Estimated by a model fitted to DFT

scandium diboride (11-20) (P6/mmm)/YPt2 (100) (Fd-3m) by ML-r2SCAN+rVV10 -> work of separation per unit area 3.6 J/m2
palladium ditelluride (0001) (P-3m1)/niobium monoboride (111) (Cmcm) by ML-r2SCAN+rVV10 -> work of separation per unit area 2 J/m2
Pnnm PtGe2(110) on Pm-3m Ti3AlN(110) by ML-r2SCAN+rVV10 -> work of separation per unit area 4.4 J/m2
silver (001) on top of disilicon dinitride oxide (010) (sinoite structure) by ML-r2SCAN+rVV10 (remark: this method failed its lab check) -> interface separation energy 1.2 J/m2
bismuth oxyiodide (001) (P4/nmm)/CaCd2Sb2 (0001) (P-3m1) by ML-r2SCAN+rVV10 -> work of separation per unit area 0.3 J/m2
P63/mmc Ti2AlC(0001) on P63/mmc Na3Sb(10-10) by ML-r2SCAN+rVV10 (remark: this method failed a lab check: work of separation) -> work of separation per unit area 1.3 J/m2
ruthenium diarsenide (101) (Pnnm)/sodium bromide (100) (Fm-3m) by ML-r2SCAN+rVV10 -> work of separation per unit area 0.3 J/m2
molybdenum (110) (Im-3m)/BaZrN2 (001) (P4/nmm) by ML-r2SCAN+rVV10 (remark: this method failed a lab check: work of separation) -> work of separation per unit area 0.9 J/m2
molybdenum dioxide (101) (P4_2/mnm)/thulium (10-10) (P6_3/mmc) by ML-r2SCAN+rVV10 -> work of separation per unit area 4.5 J/m2
V2B3 (010) (Cmcm)/tantalum nitride (10-10) (P-6m2) by ML-r2SCAN+rVV10 -> work of separation per unit area 5.3 J/m2
P42/mnm GeO2(100) on R-3m NaYS2(10-14) by ML-r2SCAN+rVV10 -> work of separation per unit area 0.4 J/m2
magnesium (0001) on top of lithium phosphate (110) (lithiophosphate structure) by ML-r2SCAN+rVV10 (remark: this method failed a lab check: a work of adhesion's change between two substrates) -> interface separation energy 0.4 J/m2
I4/mcm Ba3SiO5(112) on F-43m AlSb(110) by ML-r2SCAN+rVV10 -> work of separation per unit area 0.8 J/m2
zirconium disilicide (010) (Cmcm)/boron suboxide (10-11) (R-3m) by ML-r2SCAN+rVV10 (remark: this method failed a lab check: work of separation) -> work of separation per unit area 3.5 J/m2
Au(001) on MgTiO3(0001) (ilmenite structure) by ML-r2SCAN+rVV10 (remark: this method failed a lab check: a work of adhesion's change between two substrates) -> interface separation energy 0.8 J/m2